According to ML-DFT-r2SCAN, hyperkagome Na₄Ir₃O₈ has a hole mass of 6.6 m_e.
According to ML-DFT-r2SCAN, FeZrCuAl (F-43m) has a plasma frequency of 3.38 eV.
At the ML-DD-RSH-CAM level, interstitial Li in In2TiO5 (Pnma) (remark: further charges may be stable) shows a transition level above valence band (+1/0) of 4.65 eV.
At the ML-DFT-r2SCAN level, the orthorhombic Hf₂Ga₃ (1 1 1) surface (#43) shows a surface energy of 1.79 J/m2.
At the ML-DFT-HSE06 level, the (0001) surface of Sn2F2S (P63/mmc) (from the bulk band edges) shows an ionization potential of 5.02 eV.
According to ML-HSE06+SOC, the junction between Al₀.₇₅Ga₀.₂₅As₀.₈₁₂₅P₀.₁₈₇₅ and Sn₀.₁₂₅Si₀.₈₇₅ grown on Si₀.₇₅Ge₀.₂₅(001) (remark: this method failed a lab check) has an electron barrier from the first layer into the second of -0.25 eV.
At the ML-DFT-HSE06 level, fluorine on the selenium site in monoclinic SiSeS (#12) (remark: further charges may be stable) shows a transition level above valence band (+1/0) of 1.49 eV.
According to ML-r2SCAN+rVV10 with HSE06 band edges, In₂O₃ (110) (Ia3̄) on top of Cu₂O (110) (Pn3̄m) has a valence offset (film less substrate) of -1.90 eV.
At the ML-r2SCAN+rVV10 level, triclinic Ca₁₂TaSe₁₁Cl₈ (#2) shows a mean lattice thermal conductivity with one isotope of each element at 300 K by the Boltzmann equation in r2SCAN of 1.46 W/(m K).
According to ML-DFT-r2SCAN, the monoclinic Cu₆Nb₂Al (1 1 2̄) surface (#12) has a work function of 4.62 eV.
At the ML-r2SCAN+rVV10 level, amorphous Y35Se28Te37 (remark: a learned potential made the glass) shows a density of 5.33 g/cm³.
According to ML-r2SCAN+rVV10, NbNi6Ge (P-6m2) has a bulk modulus of 232 GPa.
According to ML-r2SCAN+rVV10, a bilayer of ZrBr₂ (remark: this method failed a lab check) has a work of separation of 0.250 J/m².
According to ML-r2SCAN+U and HSE06, tetragonal CeOH (#129) has an electronic permittivity of 4.72.
At the ML-r2SCAN+rVV10 level, trigonal C₅H₁₂N₂S (#156) shows an electron effective mass of 2.23 m_e.
According to ML-DFT-r2SCAN, NbRe deposited on amorphous HfO₂, interfacial oxygen 4.5 nm⁻² (remark: a learned potential made the glass) has a unrelaxed work of separation of 3.37 J/m².
According to ML-DFT-HSE06, tetragonal Tl₃CN₂O₆ (#100) has an electronic permittivity of 3.67.
At the ML-r2SCAN+rVV10 level, melt-quenched amorphous HfO₂–ZrO₂–La₂O₃ (52.1 mol% HfO₂, 43.8 mol% ZrO₂, 4.2 mol% La₂O₃) (remark: a learned potential made the glass) shows a Young's modulus of 137 GPa.
At the ML-DFT-r2SCAN level, monoclinic CuBTeS (#9) shows an electronic permittivity by r2SCAN of 9.8.
At the ML-DFT-r2SCAN level, tetragonal AgZn₅Ga₄ (#123) shows a plasma frequency of 9.26 eV.
At the ML-DFT-r2SCAN level, ZnS (001) covered by La shows an interface energy of -4.66 J/m².
According to ML-DFT-r2SCAN, a neutral titanium vacancy in tetragonal Ti₅MoPt₄ (#123) (Ti-rich) has a formation energy of 2.04 eV.
According to ML-DFT-r2SCAN, tetragonal NaAgAl₂S₄ (#121) has a formation energy of -1.12 eV/atom.
At the ML-r2SCAN+U level, monoclinic K₅Mn₅O₁₄ (#12) shows a predicted band gap of 0.94 eV.
At the ML-DFT-r2SCAN level, GaAl2(PO4)3 (Pm) shows an electron effective mass of 0.56 m_e.
According to ML-DFT-HSE06, tetragonal K₈MnZnP₄ (#82) has an electronic permittivity of 5.05.
At the ML-r2SCAN+rVV10 level, melt-quenched amorphous TiO₂–Ta₂O₅–Al₂O₃ (68.4 mol% TiO₂, 18.4 mol% Ta₂O₅, 13.2 mol% Al₂O₃) (remark: a learned potential made the glass) shows a Young's modulus of 114 GPa.
At the ML-DFT-r2SCAN level, the monoclinic BeSiSb₂ (1 0 0) surface (#4) shows a surface energy of 0.61 J/m2.
According to ML-r2SCAN+rVV10, orthorhombic Sc₃CrAsAu₃S₉ (#62) (temperature: 300) has a mean lattice thermal conductivity with one isotope of each element at 300 K by the Boltzmann equation in r2SCAN of 2.34 W/(m K).
According to ML-r2SCAN+rVV10, orthorhombic Pu₂Se₃ (plutonium sesquiselenide) (#62) has a bulk modulus of 66 GPa.
According to ML-r2SCAN and PBEsol+U, Mn2TiO4 (I41/a) has a static dielectric constant of 22.6.
At the ML-DD-RSH-CAM level, a sulfur vacancy in orthorhombic BaCaZnS₃ (#63) (remark: further charges may be stable) shows a transition level above valence band (0/-1) of 3.80 eV.